# ML estimates for known or invented materials (not simulated directly)

ML-DFT (r2SCAN) run on Sr5SnNb36O96 in Pm, (100) face finished: surface energy = 0.75 J/m²
ML-DFT (r2SCAN) run on MgRuTeO6 in P42nm, neutral Mg vacancy, Mg-rich finished: ΔEf = 7.23 eV
ML-DFT (r2SCAN) run on ZrFe4Al in F-43m finished: Drude plasma energy ħΩ_p = 3.12 eV
ML-r2SCAN with hybrid band edges run on a-Si0.7Zr0.3O2/Ge gate stack (remark: a learned potential made the glass; this method failed a lab check) finished: electron barrier height = 3.67 eV